Surrogate-model predictions

surrogate HSE06 gives a single Zn vacancy paired with the F_i defect at nearest-neighbour distance in wurtzite ZnO a pair binding energy (v_Zn(0) + F_i(0) → v_Zn–F_i(0)) of 2.05 eV.
estimated HSE06 predicts that the Mg vacancy directly beside As at a site normally held by Mg in MgO [Fm-3m] has an energy gain upon As_Mg(+2) + v_Mg(-2) → As_Mg–v_Mg(0) of 2.01 eV.
ML-HSE06 gives a F interstitial beside P on the S site in zinc-blende ZnS a binding energy for P_S(+1) + F_i(-1) → P_S–F_i(0) of 1.44 eV.
estimated HSE06 gives an As_O substitution next to potassium on the silicon site in α-quartz SiO2 a binding energy of the neutral pair of 6.98 eV.
ML-estimated HSE06 gives the Mg_Hf-O_i complex in m-HfO2 an energy released by the reaction Mg_Hf(0) + O_i(+1) → Mg_Hf–O_i(+1) of 1.33 eV.
estimated r2SCAN predicts that Au_int carrying total charge -1 in BN [F-43m] (zinc-blende) has a migration barrier of 2.11 eV.
ML-estimated HSE06 predicts that a Nb_Y substitution next to an extra, interstitial sodium atom in cubic Y2O3 [Ia-3] has a binding energy for Nb_Y(+2) + Na_i(+1) → Nb_Y–Na_i(+3) of -0.24 eV.
ML-predicted HSE06 predicts that a complex of an O vacancy and a vacancy on the Zr site in monoclinic ZrO2 [P21/c] has a binding energy (attraction positive) for v_O(+2) + v_Zr(-1) → v_O–v_Zr(+1) of 1.83 eV.